Machine-learning estimates, not calculations

Crystal & Method & Remark & Work of separation [J m-2] \\
\hline
K (110) on top of MoO2 (−101) (tugarinovite type) & estimated r2SCAN+rVV10 & this method has passed no lab check, and failed one on pairs that react & 1.4 \\
Mo2C (010) [Pbcn] on a WB2 (0001) [P6_3/mmc] substrate & estimated r2SCAN+rVV10 & - & 5.6 \\
KBrO3 (11-20) [R3m] on a NdS2 (100) [P2_1/c] substrate & estimated r2SCAN+rVV10 & - & 0.8 \\
Rh (111) [Fm-3m] on a Rh2P (111) [Fm-3m] substrate & estimated r2SCAN+rVV10 & - & 3.4 \\
Ga (010) on top of Cu2O (111) (cuprite type) & estimated r2SCAN+rVV10 & this method failed a lab check: a work of adhesion's change between two substrates & 1.8 \\
In (101) on top of B-ended ScB2 (11−21) (aluminium diboride type) & estimated r2SCAN+rVV10 & this method has passed no lab check, and failed one on pairs that react & 1.9 \\
ZrSiSe (001) [P4/nmm] on a FeSe2 (101) [Pnnm] substrate & estimated r2SCAN+rVV10 & this method failed a lab check: work of separation & 0.3 \\
Ag (001) on top of NiSi (011) (MnP type) & estimated r2SCAN+rVV10 & this method has passed no lab check, and failed one on pairs that react & 2.2 \\
ScGe2 (021) [Cmcm] on a KDyS2 (10-14) [R-3m] substrate & estimated r2SCAN+rVV10 & this method failed a lab check: work of separation & 0.8 \\
Sn(100) on NiGe(210) (MnP structure) & estimated r2SCAN+rVV10 & this method has passed no lab check, and failed one on pairs that react & 1.8 \\
LaCuO3 (11-20) [R-3c] on a TaB2 (10-11) [P6/mmm] substrate & estimated r2SCAN+rVV10 & - & 3.1 \\
As (0001) [R-3m] on a TaGe2 (0001) [P6_222] substrate & estimated r2SCAN+rVV10 & - & 1.1 \\
P63/mmc Tc(0001) on Fm-3m YN(100) & estimated r2SCAN+rVV10 & this method failed a lab check: work of separation & 2.2 \\
NbRh3 (100) [Pm-3m] on an Ag3Sn (001) [Pmmn] substrate & estimated r2SCAN+rVV10 & - & 3.1 \\
Cu3Sn (001) [Pmmn] on an Al (100) [Fm-3m] substrate & estimated r2SCAN+rVV10 & - & 1.9 \\
BaNb7O9 (001) [P4/mmm] on a Cu2ZnSnSe4 (100) [I-4] substrate & estimated r2SCAN+rVV10 & this method failed a lab check: work of separation & 1.1 \\
CuSe2 (010) [Pnnm] on a NbRuSb (110) [F-43m] substrate & estimated r2SCAN+rVV10 & this method failed a lab check: work of separation & 1.7 \\
Nb5N6 (10-10) [P6_3/mcm] on a Hf2Si (101) [I4/mcm] substrate & estimated r2SCAN+rVV10 & - & 3.8 \\
Ag (100) [Fm-3m] on a Cu2SiSe3 (010) [Cc] substrate & estimated r2SCAN+rVV10 & this method failed a lab check: work of separation & 1.1 \\
CaGeN2 (001) [I-42d] on a GaAs (110) [F-43m] substrate & estimated r2SCAN+rVV10 & - & 1.2 \\
MnAl (001) [P4/mmm] on a VRh3 (100) [Pm-3m] substrate & estimated r2SCAN+rVV10 & - & 5 \\
Cmcm Hf3AlN(010) on Pnma LaGaO3(100) & estimated r2SCAN+rVV10 & this method failed a lab check: work of separation & 3 \\
SiC (100) [F-43m] on a LaAlO3 (01-12) [R-3c] substrate & estimated r2SCAN+rVV10 & - & 2.1 \\
TiB (101) [Pnma] on a MoS2 (0001) [P6_3/mmc] substrate & estimated r2SCAN+rVV10 & this method failed a lab check: work of separation & 2.2 \\
P-3m1 SnSe2(0001) on P-3m1 BaMg2P2(0001) & estimated r2SCAN+rVV10 & - & 0.5 \\
AcH2 (110) [Fm-3m] on a PbF2 (110) [Fm-3m] substrate & estimated r2SCAN+rVV10 & this method failed a lab check: work of separation & 1.5 \\
LuRh2 (100) [Fd-3m] on an Ir (100) [Fm-3m] substrate & estimated r2SCAN+rVV10 & - & 5.1 \\
Ag2F (01-11) [P-3m1] on an Os (10-11) [P6_3/mmc] substrate & estimated r2SCAN+rVV10 & - & 2.5 \\
Sr (001) on top of Li2SiO3 (100) (lithium metasilicate type) & estimated r2SCAN+rVV10 & this method failed a lab check: a work of adhesion's change between two substrates & 0.3 \\
SiO2 (001) [P4_32_12] on a Cs2TeBr6 (100) [Fm-3m] substrate & estimated r2SCAN+rVV10 & - & 0.9 \\
P42/mnm IrO2(110) on Pca21 PtGeSe(100) & estimated r2SCAN+rVV10 & this method failed a lab check: work of separation & 2.3 \\
Ir (100) [Fm-3m] on a MgPd (110) [Pm-3m] substrate & estimated r2SCAN+rVV10 & - & 4 \\